These calculated values have been blurred a little, so none is exact

monoclinic Hf1 O2 (space group P21/c, #14), diffusion of interstitial nickel, monoclinic, +2 charge state by approximate HSE06 (remark: At the highest saddle the closed shell isn't the lowest electronic state; If the spin changes on the way, to 2 unpaired electrons, the barrier in r2SCAN could be as low as 3.27 eV; If the spin changes on the way, to 2 unpaired electrons, the barrier in HSE06 could be as low as 3.10 eV) => energy barrier for migration within the (1 0 0) plane 3.69 eV